* glassy Ti–Ge–Ta–O (23.7 at.% Ti, 6.9 at.% Ge, 2.3 at.% Ta and 67.1 at.% O): ML-r2SCAN+rVV10 (remark: a learned potential made the glass) modulus of elasticity 103 GPa
* Sn (Fd-3m, No. 227), isolated Cu solute atom: ML-r2SCAN impurity solution energy relative to its pure element 1.29 eV
* schiavinatoite (NbBO4), (101) face: ML-r2SCAN surface energy 0.93 J m⁻²
* Tm2S3 (Ia-3): ML-r2SCAN formation enthalpy -2.44 eV atom⁻¹
* La2O2Se (P-3m1, No. 164), Mg dopant on a La site (Mg_La): ML-HSE06 (remark: further charges may be stable) (0/−1) charge transition level above the VBM 0.32 eV
* AgCu2PS4 (Pmn2_1, No. 31), (010) face: an ML model of the study of adsorption in HSE06+D4 (starting from r2SCAN+rVV10's structures) adsorption energy of sulfur from HSE06 with the D4 dispersion correction 0.99 eV
* film of Cu3Au(111) on ZnF2(110) (rutile type): ML-r2SCAN+rVV10 with HSE06 band edges n-type SBH 1.45 eV
* glassy La–Nb–O (36.2 at.% La, 2.7 at.% Nb and 61.1 at.% O): ML-r2SCAN+rVV10 (remark: a learned potential made the glass) modulus of elasticity 78 GPa